Surrogate-model predictions

hexagonal LiO(11-20)/spinel MgSc2S4(110) by ML-r2SCAN+rVV10 => work of separation 1.2 J/m²